Formula, Symmetry, Case, Theory, Remark, Result
rhombohedral double perovskite Ba2BiSbO6, -, "N_O center, at the chemical potential limit most favorable to the defect", ML-r2SCAN with HSE06 band edges, further charges may be stable, formation energy with Fermi level in mid gap 2.79 eV
SrSiO3, Pm-3m, Ca on Sr's site, "an ML model of the study of a defect (r2SCAN, against HSE06's band edges, with one trapped carrier's self-interaction removed)", further charges may be stable, "defect's formation energy in mid-gap, under the growth that favours it -0.04 eV"
La3GaO6, Cmc21, "Hf on La's site, in the growth that favours it most", ML-r2SCAN with HSE06 band edges, further charges may be stable, formation energy with Fermi level in mid gap 0.55 eV
SrLaAsSe, "R3m, rhombohedral", "H_i center, at the chemical potential limit most favorable to the defect", ML-r2SCAN+rVV10 with HSE06 band edges, further charges may be stable, formation energy with Fermi level in mid gap 1.07 eV
MgCdSe2, "P-4m2, tetragonal", Cu_Mg center, "an ML model of the study of a defect (r2SCAN+rVV10, against HSE06's band edges, with one trapped carrier's self-interaction removed)", further charges may be stable, "defect's formation energy in mid-gap, under the growth that favours it 0.55 eV"
MgSe, "P6_3mc, hexagonal", "Li_Mg center, at the chemical potential limit most favorable to the defect", ML-r2SCAN+rVV10 with HSE06 band edges, further charges may be stable, formation energy with Fermi level in mid gap 0.26 eV
NiSiO3, "Pm-3m, cubic", Mg_Si center, "an ML model of the study of a defect (r2SCAN, against HSE06's band edges, with one trapped carrier's self-interaction removed)", further charges may be stable, "defect's formation energy in mid-gap, under the growth that favours it 0.71 eV"
Ba2(BO3)I, P-3m1, interstitial Ag, "an ML model of the study of a defect (r2SCAN, against HSE06's band edges)", further charges may be stable, "defect's formation energy in mid-gap, under the growth that favours it 1.93 eV"